## KAgC2 (P21), (100) slab
ML-r2SCAN meta-GGA results
surface energy: 0.23 J/m²

## PrIr2Ge2 (P4/nmm), (001) slab
ML-r2SCAN meta-GGA results
surface energy: 1.53 J/m²

## Al2Pt3 (P4/m), (111) slab
ML-r2SCAN meta-GGA results
surface energy: 1.70 J/m²

## SrCu2(SeO3)2Cl2 (P21), (101) slab
ML-r2SCAN meta-GGA results
surface energy: 0.37 J/m²